Note: every value here is a machine-learned estimate of the named method's result; none was calculated or measured. Some random noise has been added.

Based on ML-predicted HSE06, the E_b for neutral pair from neutral constituents (energy released on pairing) for boron in an interstitial position paired with nitrogen in an interstitial position in germanium (Ge) is estimated at 3.7 eV.
With ML-predicted r2SCAN, the interfacial segregation energy (energy at the preferred interface site, taking the semiconductor interior as zero) for substitutional sulfur sitting between the nickel (fcc) film and the silicon(001) surface (remark: an idealized interface) is -2.1 eV.
Applied to the complex formed when one hydrogen atom in an interstitial position joins a cluster of one Zn substituted next to a vacancy in diamond-cubic germanium (Fd-3m, cubic), ML-predicted HSE06 gives the interstitial trapping energy (energy before capture minus energy after, neutral charge states throughout) as about 2.4 eV.
Q: What is the ML-predicted r2SCAN interface segregation energy (referenced to the dopant inside the semiconductor, negative if the best interface site attracts it) for the lanthanum monogermanide (relaxed from COD 7222537)/germanium(001) interface with a substitutional zinc atom (remark: an idealized interface)? A: about -0.9 eV.
We consider CuPd(110) on β-YF3-type yttrium fluoride (001) with boron at a coverage of 0.36 ML between them (remark: this method failed a lab check: a work of adhesion's change between two substrates), for which the ML-predicted r2SCAN+rVV10 relaxed separation work is 0.6 J/m^2.
Next is a substitutional tin atom in the interfacial region of Ba$_{0.8}$La$_{0.2}$O$_{1.1}$/silicon(001) (remark: an idealized interface; a learned potential made the glass), where ML-predicted r2SCAN puts the interfacial segregation energy (energy at the preferred interface site, taking the semiconductor interior as zero) at about 0.1 eV.
With ML-predicted r2SCAN, the bulk-to-interface segregation energy for the germanium-on-Si substitution sitting between the tantalum digermanide film and the silicon(001) surface (remark: an idealized interface) is about 0.0 eV.
For the iridium(111)/fluorite-type strontium fluoride (110) interface with 4.3e14 atoms/cm² of sulfur (remark: this method failed a lab check: a work of adhesion's change between two substrates), ML-predicted r2SCAN+rVV10 gives the interfacial work of separation as 0.5 J/m^2.
Within the ML-predicted HSE06 approximation, the binding energy (positive if they attract) (between neutral defects) for the (Cd(Si) + Ru(Si)) complex in zinc-blende SiGe (chemically ordered alloy) takes the value 0.49 eV.
If ML-predicted r2SCAN is used for a single magnesium atom replacing Si placed at the pentatantalum trisilicide-on-silicon(111) interface (remark: an idealized interface), the resulting segregation energy (minimum dopant energy over interface sites minus its energy within the semiconductor) is -2.62 eV.
According to ML-predicted r2SCAN, the work of separation (relaxed, with the impurity staying on whichever surface gives the lower energy) for potassium(110) on anti-CdI2-type tantalum hemicarbide (01$\bar{1}$1) with hydrogen at an areal density of 9.0 nm^-2 where the two meet (remark: not checked against measurements) equals about 1.0 J/m^2.
We consider a S–In defect pair (S_As–In_Ga) in zinc blende gallium monoarsenide (F-43m, no. 216), for which the ML-predicted HSE06 binding energy (positive if they attract) (between neutral defects) is 0.80 eV.
For reference, the ML-predicted r2SCAN+rVV10 relaxed work of separation for the titanium nitride (001)/TaN-terminated ε-Fe2N-type ditantalum nitride ($\bar{1}$2$\bar{1}$1) interface after the addition of hydrogen at a dose of 5.9e14 cm^-2 (remark: this method has passed no lab check, and failed one on pairs that react) is 2.1 J/m^2.
Result for Mo on In's site next to interstitial S in zinc-blende InP (F-43m), ML-predicted HSE06 level, binding energy (positive if they attract) (between neutral defects): about 0.8 eV.
In the case of the (Li_i–As_O) defect complex in alpha-quartz silica, the binding energy for neutral pair from neutral constituents (energy released on pairing) from ML-predicted HSE06 is 3.8 eV.
For the antimony–arsenic complex (SbSe–AsSe) in 2H-WSe<sub>2</sub> (P6<sub>3</sub>/mmc), the E<sub>bind</sub> (isolated defects minus complex) for neutral pair from neutral constituents expected from ML-predicted HSE06 is about 0.3 eV.
Modelling the titanium(0001)/Sr-terminated orthorhombic perovskite-type strontium hafnate (010) boundary decorated with 2.5e14 carbon atoms per square centimetre (remark: not checked against measurements) with ML-predicted r2SCAN, one finds that the relaxed interfacial work of separation is 1.68 J/m^2.
